Surrogate-model predictions

Ag(111)/NbSi₂(11−21) (C40 structure) / ML-predicted r2SCAN+rVV10 (remark: this method has passed no lab check, and failed one on pairs that react) / interfacial cleavage energy 2.21 J m-2
P6/mmm TiB₂(10-12)/P4/mmm TiAl(110) stack / ML-predicted r2SCAN+rVV10 / work of separation (WoS) 3.85 J m-2